Estimates from a network trained on simulations for real and hypothetical materials (not simulated directly).

ML-r2SCAN predicts that Rh3Ga2In3AlSc3 in P-6 has a shear modulus of 43.1 GPa.